Estimates from a network trained on simulations for possibly hypothetical materials (not simulated directly).

Calculations on Ba2Hf2Ge3O12 (P21) with ML-HSE06 yield an estimated minimum direct energy gap of 5.7 eV.
With ML-HSE06, we obtain for CoK₂Br₄F₂ (C2/m, no. 12) an estimated minimum direct energy gap of 1.0 eV.